Approximate values from a learned model for real and hypothetical materials (not simulated directly).

ScCa/a-HfSiO4 by ML-r²SCAN (remark: a learned potential made the glass) => W_sep (unrelaxed) 3.0 J m-2
crystalline WYTl2/a-HfSiO4 by ML-r²SCAN (remark: a learned potential made the glass) => W_sep (unrelaxed) 1.4 J m-2
Nb3Er on amorphous HfO2 with 4.5 O/nm² between them by ML-r²SCAN (remark: a learned potential made the glass) => W_sep (unrelaxed) 3.6 J m-2
crystalline V3NbC4/a-Al2O3 by ML-r²SCAN (remark: a learned potential made the glass) => W_sep (unrelaxed) 0.9 J m-2
largely disordered NiY on amorphous HfO2 with 4.5 O/nm² between them by ML-r²SCAN (remark: a learned potential made the glass) => W_sep (unrelaxed) 3.8 J m-2
Cr3Al/a-ZrO2 by ML-r²SCAN (remark: a learned potential made the glass) => W_sep (unrelaxed) 2.5 J m-2
crystalline HfTi/a-ZrO2, with 2 O/nm² at the interface by ML-r²SCAN (remark: a learned potential made the glass) => W_sep (unrelaxed) 4.6 J m-2
Si3Ta on amorphous Al2O3 by ML-r²SCAN (remark: a learned potential made the glass) => W_sep (unrelaxed) 1.3 J m-2
VTc/a-HfO2 by ML-r²SCAN (remark: a learned potential made the glass) => W_sep (unrelaxed) 2.9 J m-2
Zn3Cd/a-HfSiO4, with 2 O/nm² at the interface by ML-r²SCAN (remark: a learned potential made the glass) => W_sep (unrelaxed) 1.2 J m-2
Ta3In on amorphous ZrO2 by ML-r²SCAN (remark: a learned potential made the glass) => W_sep (unrelaxed) 1.6 J m-2
IrGa/a-Al2O3 by ML-r²SCAN (remark: a learned potential made the glass) => W_sep (unrelaxed) 1.0 J m-2
largely disordered Al3Ba/a-HfO2, with 4.5 O/nm² at the interface by ML-r²SCAN (remark: a learned potential made the glass) => W_sep (unrelaxed) 2.6 J m-2
In3Al/a-HfO2 by ML-r²SCAN (remark: a learned potential made the glass) => W_sep (unrelaxed) 1.0 J m-2
crystalline Hf3Ru/a-Al2O3, with 7 O/nm² at the interface by ML-r²SCAN (remark: a learned potential made the glass) => W_sep (unrelaxed) 3.0 J m-2
LaPd/a-HfO2 by ML-r²SCAN (remark: a learned potential made the glass) => W_sep (unrelaxed) 2.8 J m-2
NiW/a-ZrO2 by ML-r²SCAN (remark: a learned potential made the glass) => W_sep (unrelaxed) 2.6 J m-2
BeRu/a-HfO2, with 4.5 O/nm² at the interface by ML-r²SCAN (remark: a learned potential made the glass) => W_sep (unrelaxed) 3.5 J m-2
IrRu/a-SiO2 by ML-r²SCAN (remark: a learned potential made the glass) => W_sep (unrelaxed) 0.8 J m-2
Rh3Hf/a-Al2O3 by ML-r²SCAN (remark: a learned potential made the glass) => W_sep (unrelaxed) 2.0 J m-2
Pd3V on amorphous SiO2 by ML-r²SCAN (remark: a learned potential made the glass) => W_sep (unrelaxed) 0.5 J m-2
TcTa/a-SiO2 by ML-r²SCAN (remark: a learned potential made the glass) => W_sep (unrelaxed) 2.1 J m-2
crystalline Ag3Mo on amorphous Al2O3 by ML-r²SCAN (remark: a learned potential made the glass) => W_sep (unrelaxed) 1.0 J m-2
crystalline Mo3ScN4/a-HfO2 by ML-r²SCAN (remark: a learned potential made the glass) => W_sep (unrelaxed) 2.2 J m-2